{"compound": "Hf5Ge3", "space_group": "#140", "method": "ML-r2SCAN meta-GGA", "mean linear thermal expansion at 300 K [ppm/K]": 9}